Surrogate-model predictions

| Compound | Space group | System | Theory | Result |
|---|---|---|---|---|
| HfSiO4 | I41/amd | substitutional F on the O sublattice paired with Lu at a Hf site | ML-HSE06 | energy released by the reaction F_O(+1) + Lu_Hf(-1) → F_O–Lu_Hf(0) 0.64 eV |
| alpha-Ge | - | complex of substitutional As on the Ge site and one Cr atom in an interstitial position at nearest-neighbour separation | estimated HSE06 | energy released by the reaction As_Ge(+1) + Cr_i(0) → As_Ge–Cr_i(+1) 0.24 eV |
| cubic BAs | F-43m | one Zr atom in place of a host B atom next to Te on the As sublattice | ML-estimated HSE06 | binding energy for Te_As(+1) + Zr_B(+1) + 2 e⁻ → Te_As–Zr_B(0) -0.1 eV |
| rutile GeO2 | - | complex of Mn substituting for Ge and an extra, interstitial O atom | ML-estimated HSE06 | complex binding energy for total charge +2 0.35 eV |
| sapphire (Al2O3) | - | first-neighbour pair formed by Li substituting for Al and Sn substituting for Al | surrogate HSE06 | binding energy for E_F pinned at mid-gap 1.2 eV |
| bulk 2H-MoS2 | - | Ag_Mo substitutional defect in the first coordination shell of the Hf-on-Mo substitution | ML-predicted HSE06 | binding energy when E_F lies at mid-gap 0.23 eV |
| m-ZrO2 | - | B_Zr-Ge_Zr complex | surrogate HSE06 | reaction energy gain for B_Zr(+1) + Ge_Zr(+1) → B_Zr–Ge_Zr(+2) 0.73 eV |
| zinc-blende InP | F-43m | 1NN complex of As at a site normally held by In with interstitial Co | estimated HSE06 | charge-conserving binding energy for As_In(+2) + Co_i(+1) → As_In–Co_i(+3) -0.63 eV |
| ferroelectric orthorhombic HfO2 | - | Hf monovacancy immediately neighbouring Cr at an interstitial site | ML-HSE06 | binding energy (positive if they attract) (between neutral defects) 8.53 eV |
| 2H-WSe2 | P63/mmc | Hf on W's site next to Ta on W's site | estimated HSE06 | E_B (neutral) 0.13 eV |
| wurtzite GaN | - | nearest-neighbor pair of sodium substituting for gallium and carbon substituting for nitrogen | estimated HSE06 | binding energy of the pair in charge state +4 4.97 eV |
| CuAu-I ordered InGaAs2 | P-4m2 | complex of Ag replacing a Ga atom and a F interstitial, an ordered alloy | surrogate HSE06 | binding energy (attraction positive) for Ag_Ga(0) + F_i(-1) → Ag_Ga–F_i(-1) 0.48 eV |
| rhombohedral LaAlO3 | - | N at a site normally held by O and one Ge atom in place of a host Al atom side by side | ML-HSE06 | binding energy (positive if they attract) (between neutral defects) 3.6 eV |
| bulk 2H-WS2 | - | nearest-neighbour configuration of an interstitial Li atom and a single C atom replacing S | ML-predicted HSE06 | defect-pair binding energy for C_S(-1) + Li_i(+1) → C_S–Li_i(0) 0.89 eV |
| crystalline InGaZnO4, with Ga and Zn ordered in rows | - | B on In's site next to a vacancy of O | estimated HSE06 | stabilization energy of the pair in B_In(0) + v_O(+2) → B_In–v_O(+2) 1.02 eV |
| beta-Ga2O3 | C2/m | V_Ga vacancy next to a V_Ga vacancy | ML-HSE06 | association energy for v_Ga(-1) + v_Ga(-1) → v_Ga–v_Ga(-2) 0.62 eV |
| HfZrO4 | Pc | I on O's site next to La on Hf's site, an ordered alloy | estimated HSE06 | binding energy (positive if they attract) (Fermi level at the conduction band's bottom) 0.46 eV |
| zinc-blende GaP | F-43m | complex of a S_P substitution and substitutional selenium on the phosphorus sublattice | estimated HSE06 | binding energy evaluated at the conduction band's bottom -0.23 eV |
| cuprite Cu2O | - | Mo at a site normally held by Cu directly beside Sc substituting for Cu | estimated HSE06 | binding energy when E_F lies at mid-gap -0.2 eV |
| zinc-blende ZnS | - | complex of As replacing a S atom and a H interstitial | ML-estimated HSE06 | binding energy (positive if they attract) (Fermi level at the conduction band's bottom) -0.96 eV |
| zinc-blende GaAs | - | substitutional Y on the Ga site in the first coordination shell of an interstitial C atom | surrogate HSE06 | binding energy (Fermi level at mid-gap) 0.39 eV |
| silicon | - | Be on Si's site next to interstitial K | ML-estimated HSE06 | binding energy (positive if they attract) (Fermi level at the valence band's top) 0.97 eV |
| rock-salt MgO | - | C_i-K_i complex | estimated HSE06 | binding energy when E_F lies at the valence band's top -1.24 eV |
| SiGe, ordered as zinc blende (the real alloy is random) | - | interstitial sodium beside boron replacing a silicon atom | estimated HSE06 | binding energy (positive if they attract) (between neutral defects) 1.44 eV |